Surrogate-model predictions

ML-predicted r2SCAN+rVV10 predicts that P-6m2 MoC(10-10) on I4/mcm Pt3Ge(101) has an interfacial work of separation of 3.58 J m-2.
ML-predicted r2SCAN+rVV10 predicts that I4/mmm VNi₃(001) grown on Im3̄m K(100) has an interfacial work of separation of 0.91 J m-2.
ML-predicted r2SCAN+rVV10 gives I4/mcm Zr₂Ni(110) grown on Pn3̄m SiC₂N₄(111) (remark: this method failed a lab check: work of separation) an interfacial work of separation of 2.36 J m-2.
ML-predicted r2SCAN+rVV10 gives P4/mmm NbIr(101) grown on Fd3̄m YNi₂(111) an interfacial work of separation of 3.65 J m-2.
ML-predicted r2SCAN+rVV10 gives P6/mmm LaGa2(0001) on Fm-3m Ir(111) an interfacial work of separation of 4.04 J m-2.
ML-predicted r2SCAN+rVV10 predicts that Im3̄m Nb(110) grown on P4/mmm MnPt(110) has an interfacial work of separation of 4.34 J m-2.
ML-predicted r2SCAN+rVV10 gives P63/mcm Zr5Ge3(10-10) on Pnma Sr3SiO(100) (remark: this method failed a lab check: work of separation) an interfacial work of separation of 1.29 J m-2.
ML-predicted r2SCAN+rVV10 gives Pbca ZnAs(010) grown on Pm3̄m KMgF₃(110) an interfacial work of separation of 0.39 J m-2.